At the ML-r²SCAN level, tetragonal Ga₂Ba₃O₆(101) (I4/mmm) shows an E_vac − E_VBM of 4.4 eV.
According to ML-r2SCAN+rVV10, orthorhombic NiPuBr₃(011) (Immm) has an E_vac − E_VBM of 5.1 eV.
According to ML-r²SCAN, trigonal ScZn₃AgSe₅(0001) (P3m1) has an E_vac − E_VBM of 4.8 eV.
According to ML-r²SCAN, orthorhombic Cd₂Ti₃Fr₂O₉(010) (Imm2) has an E_vac − E_VBM of 3.9 eV.
At the ML-r²SCAN level, tetragonal Bi₂CaS₂F₄(114) (I4/mmm) shows an E_vac − E_VBM of 5.6 eV.
According to ML-r²SCAN, hexagonal TaLiSe₂(0001) (P6₃/mmc) has an E_vac − E_VBM of 2.0 eV.
At the ML-r2SCAN+rVV10 level, the (10-1) surface of Ba2GeTe2Se2 (P21/m) shows an E_vac − E_VBM of 4.3 eV.
At the ML-r²SCAN level, tetragonal Pd₂CdZn₅O₁₀(121) (P4̄) shows an E_vac − E_VBM of 5.9 eV.